ML estimates for possibly hypothetical materials

| formula | symmetry | method | formation energy [eV per atom] |
|---|---|---|---|
| Ag$_2$BeGeSe$_4$ | Pmn2$_1$ | ML-r²SCAN | -0.38 |
| Zn5Si2Sn5Ir2Br | C2/m | ML-r²SCAN | -0.16 |
| La$_3$Co$_2$Sn$_3$ | C2/m | ML-r²SCAN | -0.56 |
| Zn$_2$Pd$_2$Al$_3$ | C2/m | ML-r²SCAN | -0.50 |